Properties predicted by machine learning (not calculations).

Compound  Symmetry  Method  Highest longitudinal-optic mode frequency at the Brillouin zone centre [cm^-1]
Ba2CoTi2O7  C2/c  ML-r2SCAN+U  856
TaFe2Li4Si2N6  C2/m, #12  ML-DFT (r2SCAN)  919
CeLi2Sb2  P-3m1, #164  ML-DFT (r2SCAN)  314
Ga2MgTe4  I-42m, #121  ML-r2SCAN+rVV10  284